Caption: LaCr0.6Mg0.4O3 unit cell. ML-estimated forbidden gap: 1.47 electronvolts.